Machine-learning estimates, not calculations

According to estimated r2SCAN+rVV10, P6<sub>3</sub>22 Ni<sub>3</sub>N(10-11) on a P6<sub>3</sub>/mmc Ru(0001) substrate has a work of separation W<sub>sep</sub> of 4.31 J/m^2.
At the estimated r2SCAN+rVV10 level, P4/mmm CuAu(001) on Cmc21 BaZnF4(010) (remark: this method failed a lab check: work of separation) shows a work of separation W<sub>sep</sub> of 0.63 J/m^2.
According to estimated r2SCAN+rVV10, Fm-3m Pt(111) on a Pm-3m HoHg(100) substrate has a work of separation W<sub>sep</sub> of 4.98 J/m^2.
At the estimated r2SCAN+rVV10 level, Pm-3m CoAl(100) on a Pm-3m BaSnO<sub>3</sub>(100) substrate (remark: this method failed a lab check: work of separation) shows a work of separation W<sub>sep</sub> of 3.68 J/m^2.